Values estimated by a neural network for possibly hypothetical materials (not simulated directly):

Q: What does ML-r2SCAN+rVV10 give for Zr₅Te₂ (space group Cmcm, #63)?
A: The crystal binding energy relative to isolated atoms is 5.54 eV/atom.